Machine-learning estimates, not calculations

2H-aluminum nitride, defect pair of an yttrium-for-aluminum substitution and a scandium-for-aluminum substitution by ML-estimated HSE06 hybrid DFT → pairing energy (energy released on pairing) for Sc(Al)[0] + Y(Al)[0] + e⁻ → (Sc(Al)-Y(Al))[−] 0.06 eV
theta-Al2O3 (space group C2/m), Sc on Al's site next to interstitial O by estimated HSE06 hybrid DFT → pairing energy (energy released on pairing) for Sc(Al)[0] + O(i)[0] → (Sc(Al)-O(i))[0] 0.4 eV
monoclinic zirconium dioxide (space group P2_1/c, monoclinic), defect pair of an antimony-for-zirconium substitution and an indium-for-zirconium substitution by ML-estimated HSE06 hybrid DFT → pairing energy (energy released on pairing) for In(Zr)[+] + Sb(Zr)[+] → (In(Zr)-Sb(Zr))[2+] 0.02 eV
cubic carbon (space group Fd-3m, cubic), defect pair of a substitutional vanadium atom and a substitutional magnesium atom by estimated HSE06 hybrid DFT → pairing energy (energy released on pairing) for neutral pair from neutral constituents 4.68 eV
α-quartz germania, defect pair of interstitial vanadium and an antimony-for-germanium substitution by ML-HSE06 hybrid DFT → pairing energy (energy released on pairing) for Sb(Ge)[0] + vanadium(i)[+] → (Sb(Ge)-vanadium(i))[+] 0.72 eV
alpha-quartz silicon dioxide, defect pair of a silicon-site vacancy and a calcium-for-silicon substitution by ML-HSE06 hybrid DFT → pairing energy (energy released on pairing) for Ca(Si)[2+] + V(Si)[0] → (Ca(Si)-V(Si))[2+] 4.36 eV
BN (space group F-43m), La on B's site next to Mg on B's site by ML-predicted HSE06 hybrid DFT → pairing energy (energy released on pairing) for p-type limit, EF = Ev 1.48 eV
diamond-cubic Ge (space group Fd-3m), Ag on Ge's site next to P on Ge's site by ML-HSE06 hybrid DFT → pairing energy (energy released on pairing) for Ag(Ge)[−] + P(Ge)[+] → (Ag(Ge)-P(Ge))[0] 0.87 eV
fluorite calcium fluoride, defect pair of a calcium-site vacancy and a niobium-for-calcium substitution by ML-HSE06 hybrid DFT → pairing energy (energy released on pairing) for Nb(Ca)[3+] + V(Ca)[2−] → (Nb(Ca)-V(Ca))[+] 2.53 eV
hexagonal La2O3 (space group P-3m1), Mg on La's site next to interstitial Cu by surrogate HSE06 hybrid DFT → pairing energy (energy released on pairing) for neutral pair from neutral constituents 4.7 eV
β-gallium(III) oxide, defect pair of a rhenium-for-gallium substitution and a molybdenum-for-gallium substitution by surrogate HSE06 hybrid DFT → pairing energy (energy released on pairing) for Mo(Ga)[+] + Re(Ga)[+] → (Mo(Ga)-Re(Ga))[2+] -0.26 eV
zincblende SiGe (space group F-43m, cubic), defect pair of a palladium-for-germanium substitution and a carbon-for-silicon substitution, compositionally ordered alloy by ML-predicted HSE06 hybrid DFT → pairing energy (energy released on pairing) for neutral pair from neutral constituents 0.46 eV
ferroelectric orthorhombic hafnia, defect pair of a rhenium-for-hafnium substitution and a rhenium-for-hafnium substitution by surrogate HSE06 hybrid DFT → pairing energy (energy released on pairing) for Re(Hf)[4−] + Re(Hf)[4−] → (Re(Hf)-Re(Hf))[8−] -1.16 eV
zinc-blende GaP (space group F-43m), Al on Ga's site next to Cl on P's site by estimated HSE06 hybrid DFT → pairing energy (energy released on pairing) for EF = Ev + Eg/2 0.15 eV
hexagonal gallium(III) nitride, defect pair of an yttrium-for-gallium substitution and an oxygen-for-nitrogen substitution by ML-estimated HSE06 hybrid DFT → pairing energy (energy released on pairing) for EF = Ev + Eg/2 0.45 eV
ZrSiO4 (space group I41/amd), F on O's site next to F on O's site by ML-predicted HSE06 hybrid DFT → pairing energy (energy released on pairing) for F(O)[−] + F(O)[+] → (F(O)-F(O))[0] 1.16 eV
zincblende aluminum arsenide, defect pair of a niobium-for-aluminum substitution and a beryllium-for-aluminum substitution by ML-HSE06 hybrid DFT → pairing energy (energy released on pairing) for n-type limit, EF = Ec 0.08 eV
4H-silicon carbide, defect pair of interstitial sodium and a scandium-for-silicon substitution by ML-HSE06 hybrid DFT → pairing energy (energy released on pairing) for neutral pair from neutral constituents 3.47 eV
c-indium(III) oxide, defect pair of a magnesium-for-indium substitution and a chlorine-for-oxygen substitution by surrogate HSE06 hybrid DFT → pairing energy (energy released on pairing) for neutral pair from neutral constituents 2.7 eV
monoclinic IGZO (space group P2/m, monoclinic), defect pair of a lutetium-for-zinc substitution and a hafnium-for-zinc substitution, compositionally ordered alloy by ML-HSE06 hybrid DFT → pairing energy (energy released on pairing) for neutral pair from neutral constituents -0.43 eV
silicon-I, defect pair of interstitial beryllium and a substitutional gold atom by ML-estimated HSE06 hybrid DFT → pairing energy (energy released on pairing) for neutral pair from neutral constituents 1.34 eV
rhombohedral LaAlO3 (space group R-3c), Be on La's site next to Sc on Al's site by estimated HSE06 hybrid DFT → pairing energy (energy released on pairing) for neutral pair from neutral constituents 0.52 eV
cubic BAs (space group F-43m), Ge on B's site next to interstitial O by ML-estimated HSE06 hybrid DFT → pairing energy (energy released on pairing) for neutral pair from neutral constituents -0.08 eV
cuprite copper(I) oxide, defect pair of interstitial sodium and an indium-for-copper substitution by estimated HSE06 hybrid DFT → pairing energy (energy released on pairing) for In(Cu)[0] + Na(i)[+] → (In(Cu)-Na(i))[+] 0.04 eV
sphalerite zinc(II) selenide, defect pair of an indium-for-zinc substitution and a hafnium-for-zinc substitution by surrogate HSE06 hybrid DFT → pairing energy (energy released on pairing) for Hf(Zn)[+] + In(Zn)[+] → (Hf(Zn)-In(Zn))[2+] -0.25 eV
zincblende indium(III) phosphide, defect pair of an yttrium-for-indium substitution and an yttrium-for-indium substitution by ML-estimated HSE06 hybrid DFT → pairing energy (energy released on pairing) for Y(In)[0] + Y(In)[0] → (Y(In)-Y(In))[0] -0.07 eV
beta-silicon nitride, defect pair of a titanium-for-silicon substitution and a sodium-for-silicon substitution by ML-HSE06 hybrid DFT → pairing energy (energy released on pairing) for Na(Si)[3−] + Ti(Si)[0] → (Na(Si)-Ti(Si))[3−] 0.42 eV
2H-MoS2 (space group P63/mmc), Ga on Mo's site next to Sn on Mo's site by ML-estimated HSE06 hybrid DFT → pairing energy (energy released on pairing) for neutral pair from neutral constituents 0.27 eV
zinc-blende GaAs (space group F-43m), B on Ga's site next to Y on Ga's site by surrogate HSE06 hybrid DFT → pairing energy (energy released on pairing) for B(Ga)[0] + Y(Ga)[0] → (B(Ga)-Y(Ga))[0] 0.18 eV
2H-tungsten diselenide, defect pair of interstitial nickel and a copper-for-tungsten substitution by surrogate HSE06 hybrid DFT → pairing energy (energy released on pairing) for Cu(W)[−] + Ni(i)[+] → (Cu(W)-Ni(i))[0] 0.98 eV
wurtzite ZnO (space group P63mc), S on O's site next to Sn on Zn's site by ML-HSE06 hybrid DFT → pairing energy (energy released on pairing) for S(O)[0] + Sn(Zn)[+] → (S(O)-Sn(Zn))[+] -0.08 eV
sinoite (disilicon dinitride oxide), defect pair of a magnesium-for-silicon substitution and a carbon-for-oxygen substitution by estimated HSE06 hybrid DFT → pairing energy (energy released on pairing) for C(O)[0] + Mg(Si)[0] → (C(O)-Mg(Si))[0] 2.35 eV